Estimates for ideal, clean interfaces

- TiAl (001) grown on YScO3 (001): estimated r²SCAN+rVV10 (remark: this method failed a lab check: work of separation) work of separation 2.45 J/m^2
- Fm-3m Pt(111) on I222 Ag2BaSnSe4(001): estimated r²SCAN+rVV10 (remark: this method failed a lab check: work of separation) work of separation 1.84 J/m^2
- Al-terminated 211 MAX-structured Ta2AlC (0001) covered by CuZn (110): estimated r²SCAN+rVV10 (remark: this method has passed no lab check, and failed one on pairs that react) work of separation 2.82 J/m^2
- TiN (100) grown on Li2Se (110): estimated r²SCAN+rVV10 (remark: this method failed a lab check: work of separation) work of separation 0.68 J/m^2
- NiTe2 (0001) grown on hexagonal Si3N4 (0001): estimated r²SCAN+rVV10 (remark: this method failed a lab check: work of separation) work of separation 0.96 J/m^2
- YbHg (110) grown on Pr2O2Te (103): estimated r²SCAN+rVV10 (remark: this method failed a lab check: work of separation) work of separation 1.17 J/m^2
- Ag3Sn (100) grown on PtSi (100): estimated r²SCAN+rVV10 work of separation 2.21 J/m^2
- spinel-structured MgGa2O4 (001) covered by Sn (100): estimated r²SCAN+rVV10 (remark: this method failed a lab check: a work of adhesion's change between two substrates) work of separation 0.44 J/m^2
- Fd-3m LaPt2(111) on Fm-3m PaAs(100): estimated r²SCAN+rVV10 work of separation 2.36 J/m^2
- P63/mmc Cr2AlC(0001) on P3121 Te(10-10): estimated r²SCAN+rVV10 (remark: this method failed a lab check: work of separation) work of separation 3.21 J/m^2
- P6/mmm CoSn(20-21) on Immm Sr2PdO3(001): estimated r²SCAN+rVV10 (remark: this method failed a lab check: work of separation) work of separation 0.8 J/m^2
- P63/mmc Ti2GaN(0001) on Im-3m Li(110): estimated r²SCAN+rVV10 work of separation 2.25 J/m^2
- TaB2 (10-11) grown on Li3Sb (110): estimated r²SCAN+rVV10 (remark: this method failed a lab check: work of separation) work of separation 1.41 J/m^2
- Ca(111) on NiSi2(111) (fluorite structure): estimated r²SCAN+rVV10 (remark: this method has passed no lab check, and failed one on pairs that react) work of separation 2.71 J/m^2
- molybdenum disilicide-structured MoSi2 (101) covered by Pd (001): estimated r²SCAN+rVV10 (remark: this method has passed no lab check, and failed one on pairs that react) work of separation 4.43 J/m^2
- TaSi2 (10-10) grown on BaTe (100): estimated r²SCAN+rVV10 (remark: this method failed a lab check: work of separation) work of separation 1.23 J/m^2